Formula	Space group	Case	Functional	Remark	Result
SnCa2S4	No. 65	(010) face	ML-r²SCAN	-	ionisation energy 5.97 eV
Sn4Y3Sr2	No. 14	(10-2) face	ML-r²SCAN	-	surface energy 0.89 J/m²
CuY2S4	No. 1	-	ML-r²SCAN	-	hole effective mass 2.13 m₀
SnZnCu2S4	No. 121	vacancy on the copper sublattice, in the growth that favours it most	ML-r2SCAN with HSE06 band edges	further charges may be stable	defect formation energy with EF halfway between the VBM and CBM 0.47 eV
Nb3Au on CdSe(000-1)	-	-	ML-r2SCAN with HSE06 band edges	this method failed a lab check	barrier height ΦBn 0.20 eV
NbB2(10-11) on top of Hf(10-11)	-	-	ML-r2SCAN+rVV10	this method failed a lab check	interface separation energy 4.34 J/m²
amorphous Si25La7.5Sr3.2O64.3	-	-	ML-HSE	a learned potential made the glass	estimated band gap (tail states included) 5.73 eV
CdMgAsF	P4/nmm	(102) surface	ML-r2SCAN+rVV10	-	ionisation energy 4.35 eV
Ti2Ga3 on InGaP2(001)	-	-	ML-r2SCAN with HSE06 band edges	this method failed a lab check	barrier height ΦBn 0.74 eV
Si2Te3Se	I-4	-	ML-r2SCANh	-	high-frequency dielectric constant ε∞ 6.23
amorphous zinc-arsenic-selenium (34 at.% Zn, 27 at.% As and 39 at.% Se)	-	-	ML-r2SCAN with HSE06's shift	a learned potential made the glass; this method failed a lab check	estimated optical band gap (Tauc) 1.62 eV
Sn(100) coating on diamond-structured C(110)	-	-	ML-r2SCAN+rVV10	this method failed a lab check	work of interfacial separation per unit area 2.48 J/m²
Si0.21875Ge0.78125/In0.4375Al0.5625As on Si(001)	-	-	ML-HSE06+SOC	this method failed a lab check	valence band offset ΔEv (positive if lower in In0.4375Al0.5625As) 0.52 eV
Ta2Sc3Ge3	No. 193	(0001) face	ML-GGA-PBEsol	-	electron work function 3.42 eV
Cu3BSe4	No. 121	neutral vacancy on the boron sublattice, B-rich	ML-r2SCAN+rVV10	-	E_form 1.85 eV
Pd2AuZn6	P-62m	Au and Pd on each other's sites, charge: 0	ML-r²SCAN	-	swap energy ΔE_swap for two nearby atoms -0.02 eV